Surrogate-model predictions

At the ML-estimated HSE level, an interstitial nitrogen atom neighboring a hafnium monovacancy in ordered Hf0.5Zr0.5O2 in Pc (ordered alloy phase) shows a binding energy E_b (energy cost of separating the pair) for Fermi level at the host's own trapped hole's level of 2.1 eV.
At the surrogate HSE level, silicon incorporated on the aluminum sublattice neighboring indium incorporated on the aluminum sublattice in theta-aluminium oxide shows a binding energy E_b (energy cost of separating the pair) for In_Al^{0} + Si_Al^{+} → (In_Al–Si_Al)^{+} of 0.08 eV.
According to estimated HSE, an interstitial fluorine atom neighboring a zinc monovacancy in zinc(II) selenide (remark: shallow levels aren't counted) has a donor level (+/0) above E_v of 0.28 eV.
According to ML-estimated HSE, niobium diffusing interstitially in zinc(II) oxide (q=+5) has a migration barrier of 1.67 eV.
According to surrogate HSE, an interstitial fluorine atom neighboring phosphorus incorporated on the oxygen sublattice in low quartz (silicon dioxide) has a binding energy E_b (energy cost of separating the pair) for neutral pair from neutral constituents of 3.97 eV.
According to estimated HSE, an interstitial sodium atom neighboring carbon incorporated on the oxygen sublattice in quartz-type germanium oxide has a binding energy E_b (energy cost of separating the pair) for C_O^{3+} + Na_i^{+} → (C_O–Na_i)^{4+} of -1.11 eV.
At the surrogate HSE level, an interstitial sodium atom neighboring an interstitial nitrogen atom in monoclinic hafnium dioxide (remark: shallow levels aren't counted) shows a triple donor level (3+/2+) below E_c of 3.89 eV.
At the ML-estimated HSE level, a zinc monovacancy neighboring tantalum incorporated on the indium sublattice in indium gallium zinc oxide in P2/m (ordered alloy phase) shows a binding energy E_b (energy cost of separating the pair) for neutral pair from neutral constituents of 5.17 eV.